K2USnSe5O7 (space group P3m1)
functional: ML-r²SCAN+rVV10
K_0: 29.7 GPa